Estimates, from a fitted model

For each compound: ML-estimated workfunction [eV]; ML-estimated θ_D [K]
Ba4CrSe8 3.90 177
NiCdCe4O4N4 3.21 375
YZrInO5 4.48 488
B6La0.47Tm0.53 3.05 730
Mg3Sn2Se5 4.72 253
NdIn2Ga5As8 4.53 280
Sr3NiO 2.46 222
LiTe2 4.71 195
Cs4CuSe3 2.99 116
La1.94Ce0.06C2.931 2.39 339
Cs2SiTeI4Br6 5.04 102
CuIr 5.13 340
CaRu6 3.94 384
hexagonal Nb0.7786Ca0.1374B2 (P6/mmm, no. 191) 4.07 863
Ce3Si5 3.44 343
Ge3Mn2Te3Se2 4.58 199
CH5N2SnCl3 5.00 200
BaMgSeF 3.27 270
indium sulfide bromide 5.15 169
CuMo3 (Pm-3n) 4.61 407
Ni0.25Rh0.75 5.19 459
HN3 5.00 270
La3As2O10 4.90 414
chromium diarsenide 4.74 431
Ag0.9Ge0.1 4.35 200
LiCa6TbSn4 2.96 269
Ba0.4La0.6B6 2.54 800
rhombohedral PbBi1.09Sb0.91Te4 (R-3m, no. 166) 5.07 160
MgNi3 4.33 396
CuSb(BrSe3)2 5.33 158
Cs2SeI6 5.05 103
Pr2TaMo12Se18 4.99 246